Estimated by a model fitted to DFT

estimated HSE06 predicts that the Li_Ga-V_Ga complex in wurtzite GaN has a binding energy (positive if they attract) (Li_Ga(-2) + v_Ga(0) → Li_Ga–v_Ga(-2)) of 0.45 eV.

estimated HSE06 gives the Sr_Zr-Ti_Zr pair in HfZrO4 (Pc) (an ordered alloy) a reaction energy gain for Sr_Zr(-2) + Ti_Zr(-1) → Sr_Zr–Ti_Zr(-3) of -0.16 eV.